Estimated by a model fitted to DFT

Compound	System	Theory	Remark	Energy of the -1/-2 transition above the valence band top [eV]
α-Al2O3	Nb substituting for Al paired with interstitial O	ML-predicted HSE06	shallow levels aren't counted	6.16